Estimates, from a fitted model

Columns: ML-estimated thermal conductivity [W/m·K]; ML-estimated bulk modulus [gigapascals]; ML-estimated atomic volume [Å³/atom]
Li3Mg3FeSb3P | 2.1 42.8 21.3
Mn0.97Fe0.02Mg0.005CGe0.3O2.7 | 2.8 75 12.74
Ca2B2S5 | 2.3 41.8 20.8
HfAs2Au | 7.7 121 18.71
BFePO | 15 138 10.57
LiY0.4Lu0.6F4 | 4.1 85 11.75
Tm2CdTe4 | 1.2 44.8 33.2
Y0.8Yb0.2PO4 | 6.0 142 12.09
IrBr3Cl | 1.3 15.1 27.7
Sc1.1Yb0.9Si2O7 | 5.0 158 11.99
Rb3BiTe3 | 0.52 12.0 43.9
RbAgTe | 1.0 24.5 33.2
Na0.5Fe0.06Co0.94O2 | 6.1 101 10.49
BeAlGeAsP2 | 16 84 19.09
MgSnAs2 (I-42d, tetragonal) | 5.5 55 27.1
Ce4Ti2Cr3Se6O9 | 2.0 99 16.53